{"compound": "CaIn4Cl12", "space_group": "Im-3m, cubic", "method": "ML-hybrid DFT (HSE06)", "predicted VBM–CBM gap [eV]": 0.0}
{"compound": "non-crystalline 55SiO2–45ZnO (mol%)", "method": "ML-r2SCAN+rVV10", "remark": "a learned potential made the glass", "ρ [g/cm³]": 3.4}
{"compound": "Mg4Ta2O9", "space_group": "P-3c1, trigonal", "system": "H interstitial (H_i)", "method": "an ML model of the study of a defect (r2SCAN, against HSE06's band edges)", "remark": "further charges may be stable", "formation energy of the defect with the Fermi level at mid-gap, under growth conditions that favour it [eV]": 0.9}
{"compound": "Pm-3m HoMg(111) on P-3m1 La2O3(0001)", "method": "ML-r2SCAN+rVV10", "remark": "this method failed a lab check", "work per unit area to separate the interface into two free surfaces [J/m^2]": 1.5}
{"compound": "Ag2CdSiS4", "space_group": "I-42m, tetragonal", "system": "Se-for-S substitution (Se_S)", "method": "an ML model of the study of a defect (r2SCAN, against HSE06's band edges)", "remark": "further charges may be stable", "formation energy of the defect with the Fermi level at mid-gap, under growth conditions that favour it [eV]": 0.1}
{"compound": "V4Nb2Ge5", "space_group": "Ibam, orthorhombic", "system": "(110)-oriented surface", "method": "ML-DFT (r2SCAN)", "CH3 adsorption energy (r2SCAN) [eV]": 0.1}
{"compound": "Pmn2_1 Cu3AsS4(110) contacted by P4/mmm FePd(100)", "method": "ML-r2SCAN+rVV10 with HSE06 band edges", "remark": "this method failed a lab check", "n-type Schottky barrier height [eV]": 0.4}
{"compound": "ZnO/In0.1875Al0.8125N on ZnO(0001)", "method": "ML-HSE06+SOC", "remark": "this method failed a lab check", "valence band offset of ZnO with respect to In0.1875Al0.8125N [eV]": 0.4}
{"compound": "non-crystalline 44.8HfO2–21.2Al2O3–33.9ZrO2 (mol%)", "method": "ML-r2SCAN+rVV10", "remark": "a learned potential made the glass", "tensile modulus [GPa]": 148}
{"compound": "non-crystalline 75.9SiO2–21.5CaO–2.6La2O3 (mol%)", "method": "ML-DFT (r2SCAN)", "remark": "a learned potential made the glass", "static dielectric constant": 6.6}
{"compound": "Pt5Rh", "space_group": "C2/m, monoclinic", "method": "ML-DFT (r2SCAN)", "modulus of rigidity [GPa]": 79}
{"compound": "InTe", "space_group": "R-3m, rhombohedral", "system": "F-for-Te substitution (F_Te), in the growth that favours it most", "method": "ML-r2SCAN+rVV10 with HSE06 band edges", "remark": "further charges may be stable", "formation energy with the Fermi level at midgap [eV]": 1.3}
{"compound": "a-Fe73P10Nb10Co7", "method": "ML-DFT (r2SCAN)", "remark": "a learned potential made the glass", "ρ [g/cm³]": 7.6}
{"compound": "amorphous SiO2/HfO2 with a dipole layer of Y oxide (3.6×10¹⁴ cations/cm²)", "method": "ML-DFT (r2SCAN)", "remark": "a learned potential made the glass; this method failed a lab check; the HfO2 is largely crystalline", "ΔV_T [V]": -0.39}
{"compound": "BaAg6As4", "space_group": "P-31m", "method": "ML-DFT (r2SCAN)", "unscreened plasma frequency [eV]": 3.1}
{"compound": "R-3m Ba3V2O8(01-15) on P21/m PbTi3O7(001)", "method": "ML-r2SCAN+rVV10 with HSE06 band edges", "valence band offset of Ba3V2O8 with respect to PbTi3O7 [eV]": -1.3}
{"compound": "YBiO3", "space_group": "R-3, rhombohedral", "method": "ML-hybrid DFT (HSE06)", "ion-clamped dielectric constant": 4.4}
{"compound": "Bi3InS6", "space_group": "R3m, rhombohedral", "method": "ML-r2SCAN+rVV10", "direction-averaged phonon thermal conductivity of the isotopically pure crystal at 300 K from the Boltzmann transport equation with r2SCAN [W/m-K]": 1.5}
{"compound": "Y3HfBi4", "space_group": "Pm-3m, cubic", "method": "ML-DFT (r2SCAN)", "predicted VBM–CBM gap [eV]": 0.0}
{"compound": "P2/c Lu2WO6(100)/F-43m BN(110) stack", "method": "ML-r2SCAN+rVV10", "remark": "this method failed a lab check", "work per unit area to separate the interface into two free surfaces [J/m^2]": 1.3}
{"compound": "amorphous SiO2/HfO2 with an oxide layer of 50% Lu and 50% Nb", "method": "ML-DFT (r2SCAN)", "remark": "a learned potential made the glass; this method failed a lab check; the HfO2 is largely crystalline", "ΔV_T [V]": -0.07}
{"compound": "a-SiO2/(Rb,Bi)O_x/a-HfO2 (Rb:Bi = 50:50 in the interlayer)", "method": "ML-DFT (r2SCAN)", "remark": "a learned potential made the glass; this method failed a lab check; the HfO2 is largely crystalline", "ΔV_T [V]": -1.48}
{"compound": "NiCe7O16", "space_group": "P2/m", "method": "ML-DFT (r2SCAN)", "modulus of rigidity [GPa]": 75}
{"compound": "Cu2GaAsS4", "space_group": "I-4, tetragonal", "method": "ML-DFT (r2SCAN)", "average electron effective mass [m₀]": 0.8}